CaVF4 in Cmmm was studied in ML-r2SCAN+U, where its hole effective mass equals 18.3 m_e.